Approximate values from a learned model for materials that may not exist (not first-principles results)

1. Zr3FeSn8 (R-3m): ML-r2SCAN+rVV10 estimated band-gap energy 0.00 eV
2. K29Ge7BiSe30 (P42nm): ML-r2SCAN+rVV10 estimated band-gap energy 2.06 eV